Crystal; Theory; Specific interfacial energy [J/m2]
Co contact on AlN(0001); ML-r2SCAN; 3.34
CaMg2 contact on AlAs(001); ML-r2SCAN; -0.66
Zr contact on Ga2AsP(001); ML-r2SCAN; -1.97
LaPt2 on O-terminated diamond(111); ML-r2SCAN; -3.17
ScGe contact on Ga2AsP(001); ML-r2SCAN; -0.26
TiS on 6H-SiC(0001); ML-r2SCAN; 1.65
NbCo2Ga contact on InGaAs2(001); ML-r2SCAN; 1.38
MgIr2 contact on AlSb(001); ML-r2SCAN; 0.36
VN on ZnTe(110); ML-r2SCAN; 0.96
MgAg on diamond(110); ML-r2SCAN; 4.19
LaIr2 on CdS(0001); ML-r2SCAN; -0.74
ZrNi on BP(110); ML-r2SCAN; 0.48